Machine-learning estimates, not calculations

## 2H-MoS2 in P63/mmc, nearest-neighbor pair of Ti on the Mo site and Na at a Mo site
ML-estimated HSE06 results
binding energy (positive if they attract) (Fermi level at mid-gap): 0.33 eV

## β-Ga2O3, substitutional Y on the Ga site as a nearest neighbour of S occupying one O site
ML-estimated HSE06 results
binding energy (positive if they attract) (Fermi level at the host's own trapped hole's level): 0.05 eV

## 4H-SiC, B_C-Cu_Si complex
estimated HSE06 results
energy released by the reaction B_C(-1) + Cu_Si(0) → B_C–Cu_Si(-1): 1.24 eV

## cassiterite (SnO2), complex of F in place of one O atom and S on the O site
estimated HSE06 results
binding energy when E_F lies at mid-gap: 0.25 eV

## bromellite (BeO), Cl_O-Cu_i pair
ML-predicted HSE06 results
binding energy when E_F lies at the valence band's top: -1.29 eV

## monoclinic HfO2 in P21/c, nearest-neighbor pair of a vacant Hf site and substitutional N on the O sublattice
ML-predicted HSE06 results
pair binding energy for a Fermi level at the host's own trapped hole's level: 3.74 eV

## 2H-AlN, nearest-neighbor pair of a N atom at an interstitial site and Si replacing a N atom
ML-HSE06 results
binding energy (positive if they attract) (Si_N(-1) + N_i(-1) → Si_N–N_i(-2)): 0.36 eV

## cubic ZnTe, complex of an interstitial H atom and a single Be atom replacing Zn at nearest-neighbour separation
ML-HSE06 results
binding energy associated with Be_Zn(0) + H_i(-1) → Be_Zn–H_i(-1): 0.35 eV